# ML estimates for possibly hypothetical materials (not simulated directly)

[ML-r²SCAN+rVV10 with HSE06 band edges] Pd(111) on a BaZrO3(110) substrate, coincidence cell 2 (remark: this method failed a lab check): electron injection barrier = 1.72 eV
[ML-r²SCAN+rVV10 with HSE06 band edges] P4/mmm FeNi(101) on Im-3 CoSb3(110) (remark: this method failed a lab check): electron injection barrier = 0.62 eV
[ML-r²SCAN+rVV10 with HSE06 band edges] HfGe2(021) on a BeSe(110) substrate (remark: this method failed a lab check): electron injection barrier = 1.52 eV
[ML-r²SCAN+rVV10 with HSE06 band edges] VN(100) on an AlP(110) substrate, coincidence cell 2 (remark: this method failed a lab check): electron injection barrier = 0.81 eV
[ML-r²SCAN+rVV10 with HSE06 band edges] Na(110) on a SrMg2Sb2(10-11) substrate (remark: this method failed a lab check): electron injection barrier = 0.27 eV
[ML-r²SCAN+rVV10 with HSE06 band edges] CuAl(001) on a NbRuSb(110) substrate (remark: this method failed a lab check): electron injection barrier = 0.34 eV
[ML-r²SCAN+rVV10 with HSE06 band edges] ScGe2(021) on a Sc2Te3(001) substrate (remark: this method failed a lab check): electron injection barrier = 0.19 eV
[ML-r²SCAN+rVV10 with HSE06 band edges] NbSb2(001) on a Sb2Te2Se(0001) substrate (remark: this method failed a lab check): electron injection barrier = -0.27 eV
[ML-r²SCAN+rVV10 with HSE06 band edges] P63/mmc AuSn(10-11) on Fd-3m Ge(111), fit 2 (remark: this method failed a lab check): electron injection barrier = 0.68 eV
[ML-r²SCAN+rVV10 with HSE06 band edges] FeNi3(110) on an AlN(10-10) substrate, coincidence cell 2 (remark: this method failed a lab check): electron injection barrier = 3.02 eV
[ML-r²SCAN+rVV10 with HSE06 band edges] PtSi(101) on a PbSe(100) substrate (remark: this method failed a lab check): electron injection barrier = -0.07 eV
[ML-r²SCAN+rVV10 with HSE06 band edges] NbSi2(0001) on a LiTaO3(11-20) substrate (remark: this method failed a lab check): electron injection barrier = 1.04 eV
[ML-r²SCAN+rVV10 with HSE06 band edges] Mo(110) on a La4Ti3O12(0001) substrate (remark: this method failed a lab check): electron injection barrier = 0.40 eV
[ML-r²SCAN+rVV10 with HSE06 band edges] Nb2AlC(0001) on a Sc2Si2O7(110) substrate, coincidence cell 3 (remark: this method failed a lab check): electron injection barrier = 1.28 eV
[ML-r²SCAN+rVV10 with HSE06 band edges] Pt(111) on an Ag2ZnSiS4(010) substrate (remark: this method failed a lab check): electron injection barrier = 1.58 eV
[ML-r²SCAN+rVV10 with HSE06 band edges] Dy(0001) on a Cu3TaS4(100) substrate (remark: this method failed a lab check; 4f levels left out): electron injection barrier = 0.93 eV
[ML-r²SCAN+rVV10 with HSE06 band edges] Pm-3m SmRh(110) on Pnma LaYO3(100) (remark: this method failed a lab check; 4f levels left out): electron injection barrier = 2.29 eV
[ML-r²SCAN+rVV10 with HSE06 band edges] YP(100) on a rhombohedral GeTe(11-20) substrate (remark: this method failed a lab check): electron injection barrier = 0.69 eV
[ML-r²SCAN+rVV10 with HSE06 band edges] Zr5Te6(11-20) on a RuGa2(010) substrate (remark: this method failed a lab check): electron injection barrier = 0.68 eV
[ML-r²SCAN+rVV10 with HSE06 band edges] Re(10-11) on a CaMg2As2(0001) substrate (remark: this method failed a lab check): electron injection barrier = 0.43 eV
[ML-r²SCAN+rVV10 with HSE06 band edges] TaNi2(110) on a cubic GeTe(100) substrate (remark: this method failed a lab check): electron injection barrier = 0.35 eV
[ML-r²SCAN+rVV10 with HSE06 band edges] RuAl(110) on a RuS2(100) substrate (remark: this method failed a lab check): electron injection barrier = 0.17 eV
[ML-r²SCAN+rVV10 with HSE06 band edges] Cu(111) on a SiB3(010) substrate (remark: this method failed a lab check): electron injection barrier = 0.91 eV
[ML-r²SCAN+rVV10 with HSE06 band edges] LaPt2(100) on a hexagonal CdSe(10-10) substrate (remark: this method failed a lab check): electron injection barrier = -0.12 eV
[ML-r²SCAN+rVV10 with HSE06 band edges] Im-3m W(110) on F-43m BP(100) (remark: this method failed a lab check): electron injection barrier = 1.08 eV
[ML-r²SCAN+rVV10 with HSE06 band edges] NbAs(001) on a cubic CdS(100) substrate (remark: this method failed a lab check): electron injection barrier = 0.52 eV
[ML-r²SCAN+rVV10 with HSE06 band edges] Re(10-10) on a SrGa4O7(100) substrate (remark: this method failed a lab check): electron injection barrier = 0.97 eV
[ML-r²SCAN+rVV10 with HSE06 band edges] ZrC(100) on a BaZrO3(100) substrate, coincidence cell 4 (remark: this method failed a lab check): electron injection barrier = 1.67 eV
[ML-r²SCAN+rVV10 with HSE06 band edges] P-6m2 MoP(10-11) on P63mc BeO(10-10) (remark: this method failed a lab check): electron injection barrier = 5.10 eV
[ML-r²SCAN+rVV10 with HSE06 band edges] Fd-3m YPt2(110) on F-43m ErAuSn(110) (remark: this method failed a lab check; 4f levels left out): electron injection barrier = 0.21 eV
[ML-r²SCAN+rVV10 with HSE06 band edges] In(001) on an Y3Al5O12(100) substrate (remark: this method failed a lab check): electron injection barrier = 1.91 eV
[ML-r²SCAN+rVV10 with HSE06 band edges] Ag3Sn(100) on a ThO2(111) substrate (remark: this method failed a lab check): electron injection barrier = 2.71 eV